Surrogate-model predictions

| compound | symmetry | system | theory | result |
|---|---|---|---|---|
| wurtzite GaN | - | 1NN complex of Cu substituting for Ga with Hf on the Ga sublattice | ML-estimated HSE06 | E_B (neutral) 3.12 eV |
| BeO | P63mc | N_O bound to a nearest-neighbour O vacancy [0], wurtzite | ML-estimated r2SCAN | migration barrier 3.87 eV |